Crystal & Space group & Functional & E_form (SOC) [eV atom⁻¹] \\
\hline
BaCaSn6 & P-6m2 & ML-r2SCAN meta-GGA & -0.38 \\